All values below are estimates from a machine-learned model of what the named method would give, not calculations or measurements. Some random noise has been added.

ML-HSE06 predicts the incremental interstitial binding energy for interstitial aluminum added to the vacancy-dopant cluster MgV in diamond cubic Si (Fd-3m) (remark: all defects neutral) to be 3.7 eV.
The ML-r²SCAN prediction for the minimum segregation energy (interface minus semiconductor interior, at the most favourable site) of one manganese atom in an interstitial position located at the Si(001)/a-Sn0.6Zn0.4O1.6 boundary (remark: an idealized interface; a learned potential made the glass) is -0.9 eV.
At the ML-HSE06 level, the binding energy (drop in energy from two distant neutral defects to one neutral pair) for one silver atom adsorbed on the sheet adjacent to an extra lithium atom on the monolayer in MoSe2 monolayer is about 1.14 eV.
When a single sodium interstitial held at the vacancy-dopant cluster N4V in germanium is treated with ML-HSE06, the incremental binding energy (separate cluster and interstitial minus the combined complex, all neutral) is 3.17 eV.
What does ML-HSE06 give for the complex binding energy for neutral defects (positive if bound) of chlorine substituting for oxygen adjacent to zinc at an interstitial site in cubic scandium oxide (No. 206)? -1.2 eV.
The ML-HSE06 result for the complex binding energy (positive = bound) for neutral defects of interstitial H next to interstitial Zr in ZnTe (F-43m) is about 1.70 eV.
For a system consisting of Hf on Ge's site next to Y on Ge's site in diamond-cubic Ge (Fd-3m), the ML-HSE06 binding energy Eb (positive if bound) for neutral defects is 2.0 eV.
Here the binding energy (positive if they attract) (between neutral defects) for vanadium substituting for silicon adjacent to a fluorine interstitial defect in zinc-blende SiGe (compositionally ordered alloy) is given by ML-HSE06 as 2.0 eV.
The table lists the ML-r²SCAN dopant segregation energy (positive if the dopant prefers the semiconductor interior to every interface site) for interstitial oxygen at an interface site in the a-Zr0.9Y0.1O1.95/Si(001) stack (remark: an idealized interface; a learned potential made the glass) as -1.7 eV.
For the B_i defect bound to a vacancy whose nearest neighbours include three Ga in diamond cubic Si (Fd3̄m), the sequential binding energy (energy with which the preformed neutral cluster holds one further neutral interstitial) at the ML-HSE06 level of theory is 4.4 eV.
Checked the ML-HSE06 pair binding energy (neutral defects, energy released on pairing) for Ru on Cd's site next to interstitial Cu in zinc-blende CdTe (F-43m) and got 0.44 eV.
Our ML-r2SCAN+rVV10 estimate of the relaxed separation work for a layer of Pt(001) on a substrate of InTaO4(010) (wolframite type) with titanium at a coverage of 1.08 ML sandwiched between them (remark: this method failed a lab check: a work of adhesion's change between two substrates) is 3.35 J/m2.
The ML-HSE06 functional places the binding energy Eb (neutral pair from neutral constituents, positive = bound) for vanadium incorporated on the Ge sublattice next to S incorporated on the O sublattice in quartz-type GeO2 at -0.3 eV.
ML-r²SCAN predicts the energy of segregation (dopant at the optimal interface site minus dopant in the semiconductor) for the zinc-on-Si substitution at the interface that Si(110) forms with GdSi (FeB type) (remark: an idealized interface) to be -2.3 eV.
